Estimates for ideal, clean interfaces

ML-r²SCAN+rVV10 gives B₆As(101̄1) (R3̄m) grown on InNbO₄(110) (P2/c) an interface separation energy of 2.29 J/m².
ML-r²SCAN+rVV10 gives F-43m BeSe(110) on Pnma NaMgF3(010) an interface separation energy of 0.58 J/m².
ML-r²SCAN+rVV10 gives CuAl₂(101) (I4/mcm) grown on CaO(100) (Fm3̄m) (remark: this method failed a lab check: work of separation) an interface separation energy of 0.95 J/m².
ML-r²SCAN+rVV10 gives Nb(110) on LaGaO3(100) (orthorhombic perovskite structure) (remark: this method failed a lab check: a work of adhesion's change between two substrates) a work of interfacial separation per unit area of 2.63 J/m².